Machine-learning estimates for materials that may not exist (not calculations)

ML-r2SCAN+rVV10 and r2SCAN predicts that ordered Mg₀.₅Zn₀.₅Te₀.₅S₀.₅ [R3m] has a maximum thickness-mode electromechanical coupling coefficient k_t² of 0.67 %.

ML-r2SCAN+rVV10 and r2SCAN predicts that Al₂Ga₄Se₆S₃ [P2₁2₁2] has a maximum thickness-mode electromechanical coupling coefficient k_t² of 0.15 %.

ML-DFT (r2SCAN) predicts that RaSrHf₂Bi₄O₁₂ [R3] has a maximum thickness-mode electromechanical coupling coefficient k_t² of 39.03 %.

ML-r2SCAN+U and HSE06 predicts that CoMnCr₂S₆ [R3] has a maximum thickness-mode electromechanical coupling coefficient k_t² of 0.28 %.